These calculated values have been blurred a little, so none is exact

polar orthorhombic HfO2, nearest-neighbour pair of a single Si atom replacing Hf and a vacancy left by a missing O atom by approximate HSE06 → (-2/-3) level measured from the valence band maximum 5.29 eV